SrCaGa6Ge2 (Cm) by ML-DFT (r2SCAN) => bulk modulus 55 GPa
Cd4AsTe3 (No. 139) by ML-DFT (r2SCAN) => bulk modulus 53 GPa